Estimated by a model fitted to DFT

Ti2AlC(0001) (P6_3/mmc) on SrZnF4(001) (I4_1/a) | estimated r2SCAN+rVV10 (remark: this method failed a lab check: work of separation) | work of separation: 2.57 J m-2
F-43m BeS(110) on Fm-3m Xe(110) | estimated r2SCAN+rVV10 | work of separation: 0.14 J m-2